Approximate values from a learned model for materials that may not exist:

| formula | space group | case | functional | remark | result |
|---|---|---|---|---|---|
| ordered Mg<sub>0.8</sub>Zn<sub>0.2</sub>(010) surface | Cccm | - | ML-r²SCAN | - | specific surface energy 0.71 J m⁻² |
| Cmcm BaZnOS(010) on Fm-3m CeO2(111) | - | - | ML-r2SCAN+rVV10 with HSE06 band edges | - | band offset VBM(BaZnOS) − VBM(CeO<sub>2</sub>) 1.12 eV |
| ZrZn<sub>2</sub> | P6/mmm | zinc vacancy diffusion, path: the easiest | ML-r2SCAN on a learned potential's paths | - | migration energy 0.63 eV |
| non-crystalline (SiO<sub>2</sub>)<sub>0.8</sub>(TiO<sub>2</sub>)<sub>0.09</sub>(WO<sub>3</sub>)<sub>0.07</sub>(MgO)<sub>0.04</sub> | - | - | ML-r2SCAN+rVV10 | a learned potential made the glass | modulus of elasticity 61 GPa |
| ScSb<sub>2</sub>AsSe<sub>4</sub>S<sub>2</sub> | P2<sub>1</sub>/m | scandium monovacancy (VSc), at the defect's most favorable μ limit | ML-r2SCAN+rVV10 with HSE06 band edges | further charges may be stable | defect formation energy with E<sub>F</sub> halfway between the VBM and CBM 0.96 eV |
| CaFe2O4 | Cmcm | (100) surface, from the bulk band edges | ML-HSE | - | valence band maximum below the vacuum level 5.87 eV |
| Pt(001) on La-ended La2SiO5(010) (X1 oxyorthosilicate structure) | - | - | ML-r2SCAN+rVV10 with HSE06 band edges | - | electron Schottky barrier 3.33 eV |
| molybdenum ditelluride monolayer covered by amorphous BeHfO<sub>3</sub> | - | - | ML-r2SCAN with hybrid band edges | a learned potential made the glass; this method failed a lab check | conduction-band offset ΔE<sub>c</sub> (BeHfO<sub>3</sub> relative to MoTe<sub>2</sub>) 2.29 eV |
| Cd<sub>4</sub>SnSe<sub>6</sub> | P2<sub>1</sub> | - | ML-r²SCAN | - | optical dielectric constant calculated with r2SCAN 6.63 |
| CuAlSnS<sub>4</sub>(001) surface | Imma | - | ML-r2SCAN+rVV10 | - | valence band maximum below the vacuum level 5.74 eV |
| Sc5Pd6Si | Cmmm | - | ML-r²SCAN | - | free-carrier plasma frequency 4.14 eV |
| Ru | P6<sub>3</sub>/mmc | isolated Sc solute atom | ML-r²SCAN | - | solution energy referenced to the solute's elemental chemical potential -0.11 eV |